Approximate values from a learned model for possibly hypothetical materials

crystal; space group; method; bulk modulus B_0 [GPa]
Ga6Fe14Co16Si4Ge; R-3m; ML-r2SCAN meta-GGA; 198
Ti7W2PbSnC8; P3m1; ML-r2SCAN meta-GGA; 194